Rough figures, taken from calculations and perturbed at random.

Estimated association energy (Fermi energy at mid-gap, positive = bound) for a nearest-neighbor Hf<sub>Al</sub>–Hf<sub>Al</sub> pair in AlN (aluminum nitride) (approximate HSE06): about -0.86 eV.
The approximate HSE06 metastable transition level (+4/+5) above E<sub>v</sub> for a nearest-neighbor N<sub>O</sub>–C<sub>O</sub> pair in bixbyite indium(III) oxide (remark: C_O–N_O(+5) may not be converged) is about 1.0 eV.
The upper bound on the 3D migration barrier obtained with approximate r²SCAN for Sn migration by the interstitial mechanism in HfO2 (P21/c, monoclinic, charge +4) is 2.4 eV.
Estimated association energy (N<sub>O</sub><sup>+1</sup> + Y<sub>Hf</sub><sup>-1</sup> -> (N<sub>O</sub>–Y<sub>Hf</sub>)<sup>0</sup>, positive = bound) for a nearest-neighbor Y<sub>Hf</sub>–N<sub>O</sub> pair in ferroelectric orthorhombic hafnia (approximate HSE06): 0.74 eV.
What does approximate HSE06 give for the association energy (neutral pair from neutral constituents, positive = bound) of Zn on Al's site next to a vacancy of Al in alpha-Al2O3 (R-3c) (remark: Zn_Al–v_Al(0) can rearrange into a lower defect; Zn_Al–v_Al can rearrange into a lower defect; v_Al can rearrange into a lower defect)? about 0.78 eV.
If approximate r2SCAN+rVV10 with HSE06 band edges is used for RuSb<sub>2</sub>(110) [Pnnm]/SiC(110) [F-43m], the resulting valence band step from SiC to RuSb<sub>2</sub> is 1.2 eV.
Here the association energy (Ti<sub>In</sub><sup>+1</sup> + O<sub>i</sub><sup>-2</sup> -> (Ti<sub>In</sub>–O<sub>i</sub>)<sup>-1</sup>, positive = bound) for a nearest-neighbor O<sub>i</sub>–Ti<sub>In</sub> pair in c-indium(III) oxide is given by approximate r²SCAN as about 1.21 eV.
The approximate r2SCAN+rVV10 data give the W<sub>sep</sub> for Pm-3m NiAl(110) on Fm-3m Tl2PtCl6(110) (remark: this method failed a lab check: work of separation) as 0.56 J/m².
The entry for CdI2 on PtSe2 (remark: this method failed a lab check: barrier for holes) records the approximate r2SCAN+rVV10 with HSE06 band edges valence band step from CdI<sub>2</sub> to PtSe<sub>2</sub> as about 1.2 eV.
Result for the S-for-Si substitution in layer 1 of wide a-Ti<sub>0.50</sub>Si<sub>0.50</sub>/Si interface sample 1 (site 7, NN: 4 Ti + 3 Si), approximate r2SCAN (VASP, unrelaxed) level, dopant segregation energy referenced to the bulk: -0.92 eV.
The association energy (Ga<sub>Mg</sub><sup>-1</sup> + Sc<sub>Mg</sub><sup>0</sup> -> (Ga<sub>Mg</sub>–Sc<sub>Mg</sub>)<sup>-1</sup>, positive = bound) for a nearest-neighbor Sc<sub>Mg</sub>–Ga<sub>Mg</sub> pair in MgO (magnesium oxide), according to approximate r²SCAN, is 0.64 eV.
If you need the most negative segregation energy for the Pb impurity in Ni at T = 900 K, approximate r²SCAN gives -1.5 eV.
Approximate r2SCAN+rVV10 with HSE06 band edges valence band step from GaP to Y<sub>2</sub>O<sub>3</sub> for Ia-3 Y2O3(110) on F-43m GaP(110): about -3.2 eV.
Going by approximate r²SCAN, the dopant energy on the Si lattice site in the second Si atomic layer from the interface, relative to the primary interface site for aluminum occupying Ge or Si lattice sites at the interface of germanium on (001)-oriented silicon (1.69×10¹⁴ cm⁻²) should be about 0.50 eV.
Turning to interstitial zirconium diffusion in 3C-silicon carbide (F-43m, q=+4) (remark: In r2SCAN a form with the displaced host atom further from the guest, or the host further rearranged, lies up to 0.5 eV below the lowest compact form), the approximate r²SCAN barrier to long-range migration in three dimensions amounts to 3.1 eV.
Result for a nearest-neighbor Vac<sub>O</sub>–Y<sub>Hf</sub> pair in hafnon (hafnium silicate), approximate PBE0 level, transition level (-1/+1) above E<sub>v</sub>: 3.45 eV.
Note that the approximate r2SCAN+rVV10 W<sub>sep</sub> for Bi(0001)/Al-terminated Ti<sub>3</sub>AlC<sub>2</sub>(0001) (312 MAX structure) is 0.98 J/m².
Checked the approximate HSE06 E(solute at interface) − E(solute in bulk In<sub>0.25</sub>Ga<sub>0.75</sub>N) for the In<sub>0.25</sub>Ga<sub>0.75</sub>N/GaN(0001) heterojunction with an interfacial P_N defect (2.85×10¹⁴ cm⁻²) and got -0.12 eV.
